{"formula": "a-Tm0.8Pr0.2O1.5/4H-SiC stack", "xc": "ML-r2SCAN with hybrid band edges", "remark": "a learned potential made the glass; this method failed a lab check; 4f levels left out", "electron barrier [eV]": -0.05}